formula, space group, case, functional, remark, result
a-Al0.8Ge0.2O1.16N0.29/Si interface, -, -, ML-r2SCAN with hybrid band edges, a learned potential made the glass; this method failed a lab check, conduction band offset (Al0.8Ge0.2O1.16N0.29 relative to Si) 0.95 eV
cubic NaO3Zr, Pm-3m, "neutral O vacancy, O-rich", ML-r2SCAN meta-GGA, -, E_f -0.60 eV